{"compound": "strontium metaantimonate", "space_group": "P-31m", "system": "Te-on-Sb substitution, in the growth regime where the defect forms most readily", "method": "ML-r2SCAN with HSE06 band edges", "remark": "further charges may be stable", "E_form at the VBM (q = +1) [eV]": -2.2}
{"compound": "Er3Be5FeAg6Ge6", "space_group": "Pmm2", "method": "ML-r2SCAN meta-GGA", "ratio of absorption cross-section to particle volume for a small sphere suspended in water at wavelengths of 700 to 1350 nm [μm²/μm³]": 4.8}
{"compound": "SrFeCu2Ir3", "space_group": "I4/mmm", "method": "ML-r2SCAN meta-GGA", "total solar absorptance of an opaque surface [%]": 40}
{"compound": "WMoBi2Se4O3", "space_group": "P-6m2", "method": "ML-r2SCAN+rVV10 and r2SCAN", "largest effective e_31 of a substrate-clamped film [C/m2]": 0.21}
{"compound": "AlAmAg2O4", "space_group": "P-3m1", "method": "ML-r2SCAN shifted to the HSE06 gap", "photovoltaic efficiency limit of a 0.5 μm film from direct optical transitions [%]": 13}
{"compound": "NbAuSe4", "space_group": "P-1", "method": "ML-r2SCAN+rVV10", "DFT+SOC formation energy [eV per atom]": -0.5}
{"compound": "GaSc3Sr4", "space_group": "Pmm2", "method": "ML-r2SCAN meta-GGA", "unscreened Drude plasma energy [eV]": 1.7}
{"compound": "SnCs2I2Br4", "space_group": "I4/mmm", "method": "ML-r2SCAN + spin-orbit coupling", "valence-band spin-splitting strength α_v [eV Å]": 0.000}
{"compound": "Pd3Ga", "space_group": "Pmm2", "method": "ML-r2SCAN meta-GGA", "modulus of elasticity [GPa]": 130}
{"compound": "Mo2SnGa4Se2O11", "space_group": "C2/c", "method": "ML-r2SCAN+rVV10", "dE_g/dP [meV/GPa]": -33}
{"compound": "Sc2FeF9", "space_group": "C2/m", "method": "ML-r2SCAN+U and HSE06", "infrared intensity I_IR of the strongest IR-active phonon [km/mol]": 1452}
{"compound": "I4/mmm Rb2CaH4(001) on P63mc CdS(10-10)", "method": "ML-r2SCAN+rVV10", "interface dipole [eV]": -3.0}